film of TaS₂ on InAs (100) by ML-r²SCAN with HSE06 band edges (remark: this method failed a lab check) → φBn -0.35 eV
film of SrGe on InAs (110) by ML-r²SCAN with HSE06 band edges (remark: this method failed a lab check) → φBn -0.61 eV
NiGa on 4H-SiC(0001) by ML-r²SCAN with HSE06 band edges (remark: this method failed a lab check) → φBn 1.36 eV
film of VNi₂Ga on 6H-SiC (000-1) by ML-r²SCAN with HSE06 band edges (remark: this method failed a lab check) → φBn 1.06 eV